Estimates, from a fitted model

# ML-estimated fundamental band gap [electron-volts]; ML-estimated enthalpy of formation [eV/atom]
Bi0.58Sb1.42Te3 = 0.16, -0.13
Cd(BeAs)₂ = 0.96, -0.22
NdCd₂.₈₅Mg₀.₁₅P₃ = 0.92, -0.63
Zn₀.₃₆Hg₀.₆₄Te = 0.41, -0.30
Ca₂PdGe₂Se₆O = 1.74, -1.11
Na₀.₅SiSr₀.₀₇Pb₁.₆₈S₄ = 2.27, -0.78
Sr₀.₉₂Ba₀.₀₈S = 4.15, -2.45
ZnInGaSe₄ = 2.18, -0.76
Rb₀.₂₅Cs₀.₇₅Zn₂BCl₂O₃ (#155) = 6.28, -2.10
BaZrS₀.₇Se₂.₃ = 1.38, -1.94
Rb₂.₄Cs₀.₆PrCl₆ = 6.28, -2.43
HfCl3.6F0.4 = 5.01, -2.18
Ge₀.₉₆Si₀.₀₄H₄ = 7.69, 0.16
AlC2SeS2Br5 = 3.00, -0.40
HMg₀.₃Zn₀.₇N = 3.19, -0.44
Rb₂LiScO₃ = 4.50, -2.46
Rb₂InCu₂S₄ = 2.02, -0.90
CsYIn₄S₈ = 2.26, -1.16
Na0.06Ag1.93Te = 0.45, -0.14
Sr0.96C0.04SiN2 = 4.23, -1.40
BaW₀.₈₅Te₀.₁₅O₄ = 4.02, -2.70
Ca₀.₁Cd₀.₉TeO₃ = 3.73, -1.36
GaAl₁.₉₈Cr₀.₀₂Te₃ = 1.90, -0.53
Cd₀.₇₅Co₀.₂₅I = 2.31, -0.49
Ga₀.₈Fe₀.₂N = 2.13, -0.57
Ba₃Rb₂Se₄ = 3.17, -1.97
Zn₀.₂₆Mg₀.₇₄CrO₄ = 2.40, -2.08
Dy₃Lu₂Ga₉Se₁₈S₃ = 2.07, -1.27
BrO9Pb2Y5 = 3.58, -3.11
Zn₀.₈₅S₀.₉Ga₀.₁₅P₀.₁ = 2.88, -0.96
Cs₂Ge(PSe₃)₂ = 1.88, -0.65
AgY₀.₈In₀.₂SiS₄ = 2.84, -1.14